Surrogate-model predictions

At the ML-estimated r2SCAN+rVV10 level, the stannite-type Cu<sub>2</sub>CdSnTe<sub>4</sub> (001)/rhombohedral double perovskite Ba<sub>2</sub>BiSbO<sub>6</sub> (01-12) interface shows a work of separation of 0.78 J/m².